ML estimates

ML-r2SCAN+U predicts that RbNi2AlO6 (space group R-3) has a magnetisation of 0.013 T.
ML-r2SCAN shifted to the HSE06 gap predicts that Sr3La3Be2RuO12 (space group Cm) has a birefringence at 589 nm of 0.085.
ML-r2SCAN predicts that Y5Cr2As3Se3S2 (space group Ima2) has a longitudinal sound speed of 5.04 km/s.
ML-r2SCAN shifted to the HSE06 gap predicts that RbSrP3O9 (space group P-6c2) has a birefringence at long wavelengths of 0.0157.
ML-r2SCAN gives BiInO3 (space group Pnma) (300 K) a median free path (heat carriers) of 16.9 nm.
ML-HSE06 gives a (001)-oriented LaBiTe3 surface (space group Pnma) (from the bulk band edges) an electron affinity of 3.99 eV.
ML-r2SCAN gives the (310) surface of Ba4CaO5 (space group I4/m) (from the bulk band edges) an electron affinity of 0.70 eV.
ML-r2SCAN predicts that Ca2NCl (space group R-3m) has a vibrational free energy (298 K) of 8 meV/atom.